These calculated values have been blurred a little, so none is exact

| formula | space group | system | theory | remark | result |
|---|---|---|---|---|---|
| wurtzite ZnO | - | F on O's site next to interstitial H | approximate HSE06 | - | pair binding energy (F_O(+1) + H_i(+1) + 2 e⁻ → F_O–H_i(0)) -0.51 eV |
| anatase TiO2 | - | Al substituting for Ti next to F on the O site | approximate HSE06 | - | charge-conserving binding energy for Al_Ti(0) + F_O(+1) → Al_Ti–F_O(+1) 0.06 eV |
| baddeleyite-type HfO2 | - | Ti-on-Hf substitution with Mg substituting for Hf as its nearest neighbour | approximate HSE06 | Mg_Hf–Ti_Hf(-4) may not be converged | binding energy associated with Mg_Hf(-2) + Ti_Hf(-2) → Mg_Hf–Ti_Hf(-4) -0.82 eV |
| HfZrO4 | Pc | substitutional Sc on the Hf site and La occupying one Hf site side by side, an ordered alloy | approximate HSE06 | the host may rearrange around La_Hf–Sc_Hf(0) | binding energy, neutral complex from neutral partners 1.3 eV |
| HfSiO4 | I41/amd | La_Hf-Si_Hf pair | approximate HSE06 | - | reaction energy gain for La_Hf(-1) + Si_Hf(-1) → La_Hf–Si_Hf(-2) 0.19 eV |
| 3C-SiC | F-43m | substitutional O on the C site and B substituting for Si side by side | approximate HSE06 | - | binding energy (positive if they attract) (B_Si(-1) + O_C(+2) → B_Si–O_C(+1)) 2.31 eV |
| silicon | - | Al at a site normally held by Si directly beside S at a site normally held by Si | approximate HSE06 | - | binding energy (positive if they attract) (Al_Si(-1) + S_Si(+2) → Al_Si–S_Si(+1)) 1.53 eV |
| α-quartz SiO2 | - | F on O's site next to P on Si's site | approximate HSE06 | - | energy lowering upon pairing, F_O(-1) + P_Si(-1) → F_O–P_Si(-2) 0.49 eV |
| β-Ga2O3 | - | aluminum replacing a gallium atom paired with zinc replacing a gallium atom | approximate HSE06 | - | binding energy for Al_Ga(0) + Zn_Ga(0) → Al_Ga–Zn_Ga(0) 0.04 eV |
| monoclinic ZrO2 | - | C at a site normally held by O directly beside Ga at a site normally held by Zr | approximate HSE06 | - | complex binding energy for total charge +2 2.42 eV |
| wurtzite AlN | - | Be on Al's site next to a vacancy of N | approximate HSE06 | - | binding energy in the neutral charge state 4.66 eV |
| α-Al2O3 | - | Ca on Al's site next to Ti on Al's site | approximate HSE06 | - | binding energy for Ca_Al(-1) + Ti_Al(-1) → Ca_Al–Ti_Al(-2) -0.21 eV |